Sc$_2$Zn$_{22}$Co$_2$SbPt$_4$ (C2/m) by ML-r²SCAN => second-order elastic constant C$_{44}$ 48.7 GPa
NiCdAu$_6$ (P4/mmm) by ML-r²SCAN => second-order elastic constant C$_{44}$ 33.4 GPa
Mn$_3$SbSeS$_3$ (Pmn2$_1$) by ML-r²SCAN => second-order elastic constant C$_{44}$ 14.3 GPa
Sr$_3$Al$_2$SnO$_8$ (P$\bar{3}$m1) by ML-r²SCAN => second-order elastic constant C$_{44}$ 55.0 GPa
Ti$_5$Pd$_4$Ge (P4/mmm) by ML-r²SCAN => second-order elastic constant C$_{44}$ 82.4 GPa
YCoTeO$_6$ (P312) by ML-r2SCAN+U => second-order elastic constant C$_{44}$ 87.9 GPa
RhTi$_2$Se$_4$ (C2/m) by ML-r²SCAN => second-order elastic constant C$_{44}$ 56.1 GPa
Pr$_4$Mg$_7$Ge$_6$ (C2/m) by ML-r²SCAN => second-order elastic constant C$_{44}$ 51.3 GPa
K$_3$(B$_{12}$H$_{12}$)Cl (R$\bar{3}$m) by ML-r²SCAN => second-order elastic constant C$_{44}$ 12.7 GPa
SrAg2GaAl (Imm2) by ML-r²SCAN => second-order elastic constant C$_{44}$ 25.3 GPa
RbPu2F8 (C2/m) by ML-r2SCAN+U+rVV10 => second-order elastic constant C$_{44}$ 27.9 GPa
Ba$_{24}$MgCo$_9$As$_2$ (P2$_1$/m) by ML-r2SCAN+rVV10 => second-order elastic constant C$_{44}$ 8.4 GPa
Hf$_3$Sc$_2$Ti$_3$Al$_5$Ir$_5$ (F$\bar{4}$3m) by ML-r²SCAN => second-order elastic constant C$_{44}$ 89.8 GPa
ScZr$_3$Fe$_4$ (I4/mmm) by ML-r²SCAN => second-order elastic constant C$_{44}$ 37.5 GPa
La2PdCo (P21/m) by ML-r²SCAN => second-order elastic constant C$_{44}$ 20.5 GPa
Ta$_2$MnCd$_2$InPd$_6$ (P4/mmm) by ML-r²SCAN => second-order elastic constant C$_{44}$ 77.7 GPa
Nb$_6$Zn$_6$As (Fd$\bar{3}$m) by ML-r²SCAN => second-order elastic constant C$_{44}$ 92.4 GPa
InN4H12I4 (C2/m) by ML-r2SCAN+rVV10 => second-order elastic constant C$_{44}$ 6.2 GPa
La$_4$Mn$_3$Ni$_2$Sn$_6$Pt$_2$ (P6$_3$/mmc) by ML-r²SCAN => second-order elastic constant C$_{44}$ 41.4 GPa
Sr(SbF6)2 (P-4m2) by ML-r2SCAN+rVV10 => second-order elastic constant C$_{44}$ 6.0 GPa
CH$_5$NTeZn (Pbca) by ML-r2SCAN+rVV10 => second-order elastic constant C$_{44}$ 8.8 GPa
Ir$_7$Rh (I4/mmm) by ML-r²SCAN => second-order elastic constant C$_{44}$ 243.0 GPa
AgAu$_3$S$_2$ (R$\bar{3}$m) by ML-r2SCAN+rVV10 => second-order elastic constant C$_{44}$ 2.6 GPa
Hf$_2$RuTe$_3$ (C2/m) by ML-r²SCAN => second-order elastic constant C$_{44}$ 36.9 GPa